Properties predicted by machine learning (not simulated directly)

Task: estimate the ML-hybrid DFT (HSE06) result for F at the O position in schafarzikite-type MgSb2O4 (remark: further charges may be stable).
Answer: transition level below conduction band (+1/0) 0.4 eV